Machine-learning estimates, not calculations

We ran estimated HSE06 on the oxygen vacancy paired with interstitial nickel in θ-Al2O3 and found that its binding energy (attraction positive) for v_O(-1) + Ni_i(0) + e⁻ → v_O–Ni_i(-2) is 1.33 eV.
We ran ML-predicted HSE06 on the Ag_Si-Cl_N pair in sinoite (Si2N2O) and found that its binding energy (positive if they attract) (Fermi level at mid-gap) is 3.92 eV.
We ran ML-HSE06 on the nearest-neighbour pair of one S atom in place of a host Te atom and a single C interstitial in zinc-blende ZnTe and found that its binding energy (attraction positive) for S_Te(0) + C_i(-2) → S_Te–C_i(-2) is 0.56 eV.
We ran estimated HSE06 on the nearest-neighbour configuration of the Sn_Ga substitutional defect and an interstitial Na atom in β-Ga2O3 and found that its fixed-charge binding energy (q = +2) is -0.38 eV.
We ran ML-HSE06 on Y on the B sublattice and S substituting for N on neighbouring sites in zinc-blende BN and found that its pair binding energy at total charge +2 is -0.41 eV.
We ran surrogate HSE06 on B on Zr's site next to Ga on Hf's site in HfZrO4 in Pc (an ordered alloy) and found that its defect-pair binding energy for B_Zr(-1) + Ga_Hf(-3) → B_Zr–Ga_Hf(-4) is 0.41 eV.
When a single Ba atom replacing Zr immediately neighbouring Ca occupying one Zr site in monoclinic ZrO2 is calculated with ML-HSE06, the defect-pair binding energy for Ba_Zr(0) + Ca_Zr(0) → Ba_Zr–Ca_Zr(0) is 1.46 eV.
When the first-neighbour pair formed by substitutional S on the Si site and B on the Si sublattice in diamond cubic Si in Fd-3m is calculated with ML-estimated HSE06, the energy gain upon B_Si(-1) + S_Si(+2) → B_Si–S_Si(+1) is 0.8 eV.
We ran ML-estimated HSE06 on substitutional Te on the C site paired with an empty C lattice site at nearest-neighbour distance in C in Fd-3m and found that its binding energy with pair and constituents neutral is 11.66 eV.
When O-site C neighboring an interstitial vanadium atom in α-quartz silicon dioxide in P3221, No. 154 is calculated with ML-predicted HSE06, the association energy (> 0 is attractive) for n-type limit, E_F = E_c is 0.5 eV.
When the Mg_Si substitutional defect as a nearest neighbour of a vacancy left by a missing Hf atom in HfSiO4 in I41/amd is calculated with ML-HSE06, the reaction energy gain for Mg_Si(0) + v_Hf(+2) → Mg_Si–v_Hf(+2) is 2.15 eV.
When Ge at an Y site paired with S substituting for O in bixbyite Y2O3 is calculated with ML-HSE06, the binding energy (positive if they attract) (Ge_Y(-3) + S_O(0) → Ge_Y–S_O(-3)) is 1.26 eV.
We ran estimated HSE06 on interstitial F and Te substituting for Ge side by side in germanium and found that its E_B (neutral) is 1.54 eV.
We ran ML-predicted HSE06 on a complex of Zr substituting for Hf and an extra, interstitial Fe atom in monoclinic HfO2 and found that its binding energy at E_F = the host's own trapped hole's level is 0.08 eV.
When Ta on the Al sublattice adjacent to Zn occupying one Al site in 2H-AlN is calculated with ML-HSE06, the binding energy (positive if they attract) (Fermi level at the conduction band's bottom) is -0.09 eV.
When a complex of the O vacancy and Li at an interstitial site at nearest-neighbour separation in bixbyite Sc2O3 is calculated with surrogate HSE06, the binding energy (positive if they attract) (between neutral defects) is 1.25 eV.
When Ti on Si's site next to interstitial Cl in 4H-SiC in P63mc is calculated with ML-predicted HSE06, the binding energy (positive if they attract) (Fermi level at the valence band's top) is 0.92 eV.
We ran ML-HSE06 on the Mo-on-Ga substitution and In on the Ga sublattice on neighbouring sites in zinc-blende GaAs and found that its pair binding energy (In_Ga(0) + Mo_Ga(+1) → In_Ga–Mo_Ga(+1)) is 0.05 eV.
When Y substituting for In beside substitutional P on the In sublattice in zinc-blende InP in F-43m is calculated with surrogate HSE06, the complex binding energy with E_F at mid-gap is 0.13 eV.
When a nearest-neighbor pair of a fluorine atom at an interstitial site and a V_P vacancy in zinc-blende GaP is calculated with ML-predicted HSE06, the pair binding energy for a Fermi level at the conduction band's bottom is 0.51 eV.
We ran ML-estimated HSE06 on C on the F site next to Na in place of one Ca atom in cubic CaF2 and found that its stabilization energy of the pair in C_F(+3) + Na_Ca(-1) → C_F–Na_Ca(+2) is 2.27 eV.
When the Be_Sn-K_Sn complex in litharge-type SnO is calculated with estimated HSE06, the binding energy (positive if they attract) (Be_Sn(0) + K_Sn(-1) + h⁺ → Be_Sn–K_Sn(0)) is 0.83 eV.
We ran ML-estimated HSE06 on a cadmium atom occupying an indium site paired with substitutional hafnium on the indium sublattice in bixbyite In2O3 in Ia-3 and found that its binding energy (positive if they attract) (Cd_In(0) + Hf_In(+1) → Cd_In–Hf_In(+1)) is 0.21 eV.
We ran surrogate HSE06 on the nearest-neighbour configuration of Ga substituting for Si and one O atom in place of a host N atom in β-Si3N4 in P63/m and found that its binding energy (positive if they attract) (Ga_Si(-1) + O_N(-1) → Ga_Si–O_N(-2)) is -0.15 eV.
We ran ML-estimated HSE06 on the B_Ti substitutional defect as a nearest neighbour of one Nb atom in place of a host Ti atom in anatase (TiO2) and found that its binding energy with pair and constituents neutral is 2.95 eV.
When a hafnium atom occupying a zinc site next to an extra, interstitial chlorine atom in sphalerite (ZnS) is calculated with ML-estimated HSE06, the complex binding energy for total charge +3 is -0.52 eV.
When substitutional B on the Ce site in the first coordination shell of Sn substituting for Ce in fluorite CeO2 is calculated with estimated HSE06, the binding energy (positive if they attract) (B_Ce(+2) + Sn_Ce(0) → B_Ce–Sn_Ce(+2)) is 0.65 eV.
When a nearest-neighbor pair of a H interstitial and Pt at a Ge site in zinc-blende SiGe (an ordered alloy) is calculated with ML-predicted HSE06, the charge-conserving binding energy for Pt_Ge(0) + H_i(+1) → Pt_Ge–H_i(+1) is 0.77 eV.
We ran surrogate HSE06 on a Mn_Ga substitution paired with Sr replacing a Ga atom in wurtzite GaN in P63mc and found that its energy released by the reaction Mn_Ga(0) + Sr_Ga(-1) → Mn_Ga–Sr_Ga(-1) is 0.43 eV.
We ran ML-predicted HSE06 on Re substituting for Mo next to an extra, interstitial Cl atom in 2H-MoS2 in P63/mmc and found that its binding energy (positive if they attract) (Re_Mo(+1) + Cl_i(0) → Re_Mo–Cl_i(+1)) is 0.24 eV.
We ran ML-estimated HSE06 on carbon substituting for oxygen paired with silicon in place of one tin atom in rutile SnO2 and found that its reaction energy gain for C_O(+4) + Si_Sn(0) → C_O–Si_Sn(+4) is 1.99 eV.
When oxygen replacing a tellurium atom next to substitutional scandium on the cadmium sublattice in zinc-blende CdTe in F-43m is calculated with ML-predicted HSE06, the binding energy (positive if they attract) (O_Te(0) + Sc_Cd(+1) → O_Te–Sc_Cd(+1)) is 0.21 eV.